{"formula": "orthorhombic FLaSeTe", "sg": "Aem2", "xc": "ML-r²SCAN+rVV10", "enthalpy of formation [eV per atom]": -2.45}
{"formula": "Cd5SiTe3S4O", "sg": "Amm2", "case": "(100) surface, from the bulk band edges", "xc": "ML-HSE06", "valence band maximum below the vacuum level [eV]": 5.51}
{"formula": "orthorhombic IrO16Rh3V4", "sg": "Pnma", "xc": "ML-r²SCAN+U", "hole effective mass [m_0]": 3.7}
{"formula": "triclinic K2NbSe3", "sg": "P-1", "xc": "ML-HSE06", "predicted Eg [eV]": 1.80}
{"formula": "Os2TiSn", "sg": "Fm-3m", "xc": "ML-r²SCAN+rVV10", "rigidity modulus [GPa]": 136}
{"formula": "amorphous SiO2/HfO2 with a dipole layer of Nd oxide", "xc": "ML-r2SCAN", "remark": "a learned potential made the glass; this method failed a lab check; the HfO2 is largely crystalline", "gate threshold voltage shift [V]": -0.574}
{"formula": "tetragonal Al6Au2Pt", "sg": "I4/mmm", "case": "(103)-oriented surface", "xc": "ML-RPBE", "DFT-RPBE CH3 adsorption energy [eV]": 0.41}
{"formula": "orthorhombic CaGe2Pt", "sg": "Cmcm", "case": "(010)-oriented surface", "xc": "ML-r2SCAN", "specific surface energy [J/m2]": 0.90}